Zr2AuN (P6_3/mmc)
functional: ML-r2SCAN
smallest principal plasma frequency: 3.1 eV

YbSn6Ru2Au (Amm2)
functional: ML-r2SCAN
smallest principal plasma frequency: 2.0 eV

Ag6CoGa2 (C2/m)
functional: ML-r2SCAN
smallest principal plasma frequency: 4.3 eV

ordered Ba0.5Sr1.5Cu (C2/m)
functional: ML-r2SCAN
smallest principal plasma frequency: 1.9 eV

Cu2ScSe3 (Cmcm)
functional: ML-r2SCAN+rVV10
smallest principal plasma frequency: 1.9 eV

LaY2Ag (P4mm)
functional: ML-r2SCAN
smallest principal plasma frequency: 1.7 eV

Dy2AuIr6Si4 (R-3m)
functional: ML-r2SCAN
smallest principal plasma frequency: 2.5 eV

Ca2Pt4Zn3Sb (P-4m2)
functional: ML-r2SCAN
smallest principal plasma frequency: 3.2 eV

Co2CaSe4 (C2/m)
functional: ML-r2SCAN
smallest principal plasma frequency: 0.4 eV

SrIrCu2Ga (P4/mmm)
functional: ML-r2SCAN
smallest principal plasma frequency: 3.5 eV

ErZr2Sc10As5P3 (P-3)
functional: ML-r2SCAN
smallest principal plasma frequency: 1.3 eV

Cu4Sn8PdPt3 (P2_1/m)
functional: ML-r2SCAN
smallest principal plasma frequency: 4.5 eV

La2Mn2Zn2C (C2/m)
functional: ML-r2SCAN
smallest principal plasma frequency: 1.4 eV

La4FeRh3 (I4/mmm)
functional: ML-r2SCAN
smallest principal plasma frequency: 2.4 eV

Y4Bi2BaTe (P2/m)
functional: ML-r2SCAN+rVV10
smallest principal plasma frequency: 2.6 eV

Zr2Ti3B4N3 (I422)
functional: ML-r2SCAN
smallest principal plasma frequency: 2.9 eV

CaLa3Al2SiPd7 (P2/m)
functional: ML-r2SCAN
smallest principal plasma frequency: 2.5 eV

Hf5Si2As (I4/mcm)
functional: ML-r2SCAN
smallest principal plasma frequency: 2.4 eV

NiAs6Rh2Se3 (I4/mmm)
functional: ML-r2SCAN+rVV10
smallest principal plasma frequency: 2.0 eV

La3Co2In4 (P-6)
functional: ML-r2SCAN
smallest principal plasma frequency: 1.3 eV

Y2PtCu3Ge4 (P4/nmm)
functional: ML-r2SCAN
smallest principal plasma frequency: 3.9 eV

Ag4Sn2Cu5 (R-3m)
functional: ML-r2SCAN+rVV10
smallest principal plasma frequency: 5.5 eV

Sr8NiZn2 (C2/m)
functional: ML-r2SCAN+rVV10
smallest principal plasma frequency: 1.7 eV

Ir2MgZn2 (Cmmm)
functional: ML-r2SCAN
smallest principal plasma frequency: 4.3 eV

CaMn3Ga2C2 (P3m1)
functional: ML-r2SCAN
smallest principal plasma frequency: 1.0 eV

BaLiNiGe2 (P4mm)
functional: ML-r2SCAN
smallest principal plasma frequency: 2.7 eV

Y3Au2Cu9 (P21/m)
functional: ML-r2SCAN
smallest principal plasma frequency: 3.0 eV

Zr6ZnGa10Co4Ru7 (P4/mmm)
functional: ML-r2SCAN
smallest principal plasma frequency: 1.6 eV

Ca2Au4Ga3Bi (P-4m2)
functional: ML-r2SCAN
smallest principal plasma frequency: 3.9 eV

TiNiPdGe (I-4m2)
functional: ML-r2SCAN
smallest principal plasma frequency: 1.9 eV

VCr3Cu12 (P63/mmc)
functional: ML-r2SCAN
smallest principal plasma frequency: 2.3 eV

Sc3SrGe2 (Pnma)
functional: ML-r2SCAN
smallest principal plasma frequency: 0.8 eV